All values below are estimates from a machine-learned model of what the named method would give, not calculations or measurements. Some random noise has been added.

Estimated DFT-HSE06 complex binding energy for neutral pair from neutral constituents (positive = bound) for a Ta$_\text{La}$-Nb$_\text{Al}$ pair in rhombohedral lanthanum aluminate (R-3c): about 0.44 eV.
With estimated DFT-r2SCAN, the interface segregation energy for substitutional nitrogen at the Si (001) face beneath a layer of TiIr (remark: an idealized interface) is -2.85 eV.
With the estimated DFT-HSE06 functional, the complex binding energy (positive if bound) for neutral defects for the H-Sb pair (H<sub>O</sub>–Sb<sub>Zn</sub>) in monoclinic indium gallium zinc oxide (P2/m, an ordered alloy) works out to 2.34 eV.
Evaluating the trapping energy (energy released when the neutral cluster binds one more neutral interstitial) for the vacancy-dopant cluster N2V in diamond cubic Si with interstitial tungsten attached with estimated DFT-HSE06 gives 2.2 eV.
System: B on Si's site next to interstitial Ag in diamond cubic Si (Fd-3m); functional: estimated DFT-HSE06; binding energy (neutral defects, positive means attraction): 1.1 eV.
Estimated DFT-r2SCAN impurity-modified work of separation for the Ba (110)-on-TiN (110) interface carrying carbon at a dose of 1.1e15 cm^-2 (remark: not checked against measurements): 1.46 J m-2.
At the estimated DFT-HSE06 level, the trap binding energy (last interstitial only, all species neutral, positive if trapped) for the defect in diamond-cubic Ge (Fd-3m) made by adding ruthenium at an interstitial site to the vacancy-centred S2V cluster is about 2.3 eV.
Q: What is the estimated DFT-r2SCAN relaxed work of separation for the Cd (0001)/CoSi (110) stack with 4.9e14 atoms/cm² of nitrogen between the layers (remark: not checked against measurements)? A: 0.9 J m-2.
According to estimated DFT-HSE06, the binding energy (positive if they attract) (between neutral defects) for a native O interstitial next to substitutional Sn on the Ti site (O$_{i}$–Sn$_{Ti}$) in anatase TiO$_2$ (No. 141) equals -0.3 eV.
Turning to the Ti-S pair (Ti_Ge–S_Ge) in Ge, the estimated DFT-HSE06 E_bind (positive if bound) for neutral pair from neutral constituents amounts to 1.7 eV.
When the vacancy-centred NSV cluster in diamond-cubic Ge (Fd-3m) (remark: all defects neutral) is treated with estimated DFT-HSE06, the total vacancy-dopant binding energy is 4.31 eV.
For a system consisting of an interface holding magnesium at 12.1 atoms per nm² between TiN (001) and RuSi (110) (remark: not checked against measurements), the estimated DFT-r2SCAN impurity-modified work of separation is 1.2 J m-2.
